Rough figures, taken from calculations and perturbed at random

Compound  Symmetry  Case  Method  Remark  Result
Hf0.5Zr0.5O2 in hafnia's polar orthorhombic form, with Hf and Zr in alternate (001) planes  -  W on the Hf site beside a Sr atom occupying a Hf site  approximate HSE06  -  stabilization energy of the pair in Sr_Hf(-2) + W_Hf(-1) → Sr_Hf–W_Hf(-3) -0.34 eV
4H-SiC  -  1NN complex of substitutional Sc on the Si site with the Al_Si substitutional defect  approximate HSE06  -  charge-neutral pair binding energy 0.29 eV
wurtzite AlN  -  nearest-neighbor pair of a vacancy on the N site and Si replacing an Al atom  approximate HSE06  -  binding energy associated with Si_Al(+1) + v_N(-1) → Si_Al–v_N(0) 1.34 eV
silicon  -  complex of a B_Si substitution and tellurium in place of one silicon atom  approximate HSE06  -  complex binding energy with E_F at the conduction band's bottom 0.06 eV
β-Ga2O3  -  first-neighbour pair formed by the Cl-on-O substitution and substitutional Li on the Ga site  approximate HSE06  -  binding energy (positive if they attract) (Cl_O(+1) + Li_Ga(-2) → Cl_O–Li_Ga(-1)) 1.47 eV
wurtzite GaN  -  nearest-neighbor pair of Mn in place of one Ga atom and C on the Ga site  approximate HSE06  -  defect-pair binding energy for C_Ga(+1) + Mn_Ga(0) → C_Ga–Mn_Ga(+1) 0.32 eV
monoclinic HfO2  P21/c  strontium atom occupying a hafnium site paired with a Zr_Hf substitution  approximate HSE06  the host may rearrange around Sr_Hf–Zr_Hf(+1); the host may rearrange around Sr_Hf(+1)  pair binding energy at total charge +1 -0.42 eV
wurtzite ZnO  -  nearest-neighbour configuration of substitutional Ga on the Zn site and Ga on the Zn sublattice  approximate HSE06  -  binding energy with the Fermi level at mid-gap -0.33 eV
zinc-blende GaAs  F-43m  complex of As on the Ga site and B in place of one Ga atom  approximate HSE06  -  charge-neutral pair binding energy 0 eV
germanium  -  P substituting for Ge and substitutional C on the Ge site side by side  approximate HSE06  -  complex binding energy with E_F at the conduction band's bottom -0.06 eV
sphalerite ZnTe  -  complex of a H atom at an interstitial site and a H interstitial  approximate HSE06  -  binding energy (positive if they attract) (between neutral defects) 3.66 eV
low quartz (SiO2)  -  substitutional N on the O sublattice beside a Hf atom occupying a Si site  approximate HSE06  -  neutral complex dissociation energy -0.07 eV
h-BN  -  oxygen atom occupying a nitrogen site next to a V_B vacancy  approximate HSE06  v_B(-3) may not be converged; v_B can rearrange into a lower defect  fixed-charge binding energy (q = -2) 5.84 eV
sapphire (Al2O3)  -  C on O's site next to Ca on Al's site  approximate HSE06  the host may rearrange around C_O–Ca_Al(+2)  binding energy for C_O(+3) + Ca_Al(-1) → C_O–Ca_Al(+2) 2.1 eV
monoclinic ZrO2  -  Zr vacancy with a single Ta atom replacing Zr as its nearest neighbour  approximate HSE06  the host may rearrange around Ta_Zr–v_Zr(+1); the host may rearrange around v_Zr(0); v_Zr can rearrange into a lower defect  reaction energy gain for Ta_Zr(+1) + v_Zr(0) → Ta_Zr–v_Zr(+1) 0.36 eV
anatase TiO2  -  Al on Ti's site next to Mg on Ti's site  approximate HSE06  -  charge-conserving binding energy for Al_Ti(-1) + Mg_Ti(-2) → Al_Ti–Mg_Ti(-3) -0.52 eV
diamond  -  nearest-neighbor pair of a H interstitial and Ge in place of one C atom  approximate HSE06  -  energy gain upon Ge_C(0) + H_i(+1) → Ge_C–H_i(+1) 0.46 eV
Si2N2O  Cmc21  P_Si substitutional defect directly beside one Al atom in place of a host Si atom  approximate HSE06  -  binding energy (positive if they attract) (Al_Si(0) + P_Si(+1) → Al_Si–P_Si(+1)) 0.36 eV
beta-Si3N4  -  Hf on Si's site next to Hf on Si's site  approximate HSE06  -  binding energy (positive if they attract) (between neutral defects) -0.27 eV
crystalline InGaZnO4, with Ga and Zn ordered in rows  -  In vacancy next to a missing O atom  approximate HSE06  the host may rearrange around v_In–v_O(+2); a lower state of v_In–v_O(+2) may be missing; the host may rearrange around v_In(0)  fixed-charge binding energy (q = +2) 1.18 eV